ML-r2SCAN+rVV10 predicts that non-crystalline (B2O3)0.333(SiO2)0.547(HfO2)0.12 (remark: a learned potential made the glass) has a dens. of 2.6 g/cm³.

ML-r2SCAN+rVV10 gives amorphous Hf47Zr39Mg14 oxide (remark: a learned potential made the glass) a dens. of 7.3 g/cm³.

ML-r2SCAN+rVV10 predicts that non-crystalline (Al2O3)0.324(TiO2)0.382(La2O3)0.147(ZrO2)0.147 (remark: a learned potential made the glass) has a dens. of 4.4 g/cm³.

ML-r2SCAN+rVV10 gives non-crystalline (ZnO)0.541(Ga2O3)0.208(ZrO2)0.201(Al2O3)0.05 (remark: a learned potential made the glass) a dens. of 5.2 g/cm³.

ML-r2SCAN+rVV10 predicts that non-crystalline Ga12Sb11Se77 (at.%) (remark: a learned potential made the glass) has a dens. of 4.7 g/cm³.

ML-r²SCAN gives amorphous Co76Ta11Zr13 (remark: a learned potential made the glass) a dens. of 9.8 g/cm³.

ML-r²SCAN predicts that a-Co62Y17Si21 (at.%) (remark: a learned potential made the glass) has a dens. of 6.7 g/cm³.

ML-r2SCAN+rVV10 predicts that non-crystalline (ZnO)0.708(In2O3)0.199(Ga2O3)0.043(MgO)0.05 (remark: a learned potential made the glass) has a dens. of 6.0 g/cm³.

ML-r²SCAN gives a-Mo59Nb18B23 (at.%) (remark: a learned potential made the glass) a dens. of 8.9 g/cm³.

ML-r²SCAN predicts that amorphous Si60Cu17N23 (remark: a learned potential made the glass) has a dens. of 4.0 g/cm³.

ML-r²SCAN predicts that amorphous Cu56B31Mo13 (remark: a learned potential made the glass) has a dens. of 8.1 g/cm³.

ML-r2SCAN+rVV10 gives non-crystalline TeO2–WO3 (83 mol% TeO2, 17 mol% WO3) (remark: a learned potential made the glass) a dens. of 5.8 g/cm³.

ML-r2SCAN+rVV10 predicts that amorphous Si55Nb30Li15 oxide (remark: a learned potential made the glass) has a dens. of 3.0 g/cm³.

ML-r2SCAN+rVV10 gives non-crystalline (Ga2O3)0.351(SiO2)0.473(MgO)0.176 (remark: a learned potential made the glass) a dens. of 3.8 g/cm³.

ML-r2SCAN+rVV10 predicts that non-crystalline (SiO2)0.481(SrO)0.426(P2O5)0.093 (remark: a learned potential made the glass) has a dens. of 3.4 g/cm³.

ML-r2SCAN+rVV10 gives non-crystalline (SiO2)0.533(Nb2O5)0.212(SrO)0.255 (remark: a learned potential made the glass) a dens. of 3.6 g/cm³.

ML-r2SCAN+rVV10 gives amorphous Sb13Zr22Se37S28 (remark: a learned potential made the glass) a dens. of 4.6 g/cm³.

ML-r2SCAN+rVV10 predicts that a-Ga70In13Ge17 (at.%) (remark: a learned potential made the glass) has a dens. of 5.9 g/cm³.

ML-r2SCAN+rVV10 gives non-crystalline (ZnO)0.67(TiO2)0.33 (remark: a learned potential made the glass) a dens. of 5.0 g/cm³.

ML-r2SCAN+rVV10 predicts that non-crystalline Mg12Te80Se8 (at.%) (remark: a learned potential made the glass) has a dens. of 5.4 g/cm³.

ML-r2SCAN+rVV10 predicts that non-crystalline (ZnO)0.717(MgO)0.196(In2O3)0.087 (remark: a learned potential made the glass) has a dens. of 5.4 g/cm³.

ML-r2SCAN+rVV10 predicts that non-crystalline (Ga2O3)0.471(TiO2)0.529 (remark: a learned potential made the glass) has a dens. of 4.7 g/cm³.

ML-r2SCAN+rVV10 predicts that non-crystalline Fe6As39Se55 (at.%) (remark: a learned potential made the glass) has a dens. of 4.5 g/cm³.

ML-r2SCAN+rVV10 gives amorphous Ge7Te63Se30 (remark: a learned potential made the glass) a dens. of 5.3 g/cm³.